Surrogate-model predictions.

When K2LiCd2ClO4 in C2 is calculated with ML-r²SCAN, the mean electron effective mass is 0.60 electron masses. We ran ML-HSE06 with spin-orbit coupling where it matters, over all directions on BaSO4 (barium sulphate) in I41/a and found that its mean electron effective mass is 0.66 electron masses. When Mg6Zr2Ni7O18 in P2 is calculated with ML-r2SCAN+U, the mean electron effective mass is 6.1 electron masses. When (B6H10N2)Cl2 in P-1 is calculated with ML-r2SCAN+rVV10, the mean electron effective mass is 3.0 electron masses.